Crystal & Symmetry & System & Theory & E_vac − E_VBM [eV] \\
\hline
HfTaN3 & R-3, no. 148 & (01-12) facet, from the bulk band edges & ML-r2SCAN & 4.9 \\
ScIn(PO4)2 & P1, no. 1 & (1-10) facet, from the bulk band edges & ML-r2SCAN & 8.2 \\
CaBe(CO3)2 & C2221, no. 20 & (011) facet, from the bulk band edges & ML-HSE06 & 8.4 \\
ordered Hg0.8Mg0.2Se & I-4, no. 82 & (110) facet, from the bulk band edges & ML-r2SCAN+rVV10 & 5.7 \\
CsCuS & I4/mmm & (101) surface, from the bulk band edges & ML-HSE06 & 3.4 \\
Ra2TiO4 & P21/c, no. 14 & (10-1) facet, from the bulk band edges & ML-HSE06 & 5.8 \\
monoclinic sodium hexafluorovanadate(III) & - & (10-1) facet, from the bulk band edges & ML-HSE06 & 6.7 \\
NpGeBr6 & C2/m, no. 12 & (131) facet, from the bulk band edges & ML-HSE06 & 6.9 \\
Mg3VS4 & P63/mmc, no. 194 & (11-28) facet, from the bulk band edges & ML-r2SCAN & 4.3 \\
LiCo2P5O15 & Pc & (010) surface, from the bulk band edges & ML-HSE06 & 8.5 \\
GaAsO3 & P63/mmc, no. 194 & (0001) facet, from the bulk band edges & ML-r2SCAN+U & 6.1 \\
La4TaNbO8 & C2, no. 5 & (001) facet, from the bulk band edges & ML-r2SCAN & 2.5 \\
Na5Zr4NbO13 & R-3m, no. 166 & (0001) facet, from the bulk band edges & ML-r2SCAN & 4.3 \\
strontium tellurate (SrTeO4) & I41/a, no. 88 & (211) facet, from the bulk band edges & ML-r2SCAN & 7.7 \\
Li5AlO4 & Pbca & (001) surface, from the bulk band edges & ML-HSE06 & 6.2 \\
ZnRhCl5 & C2/c, no. 15 & (11-1) facet, from the bulk band edges & ML-r2SCAN & 7.1 \\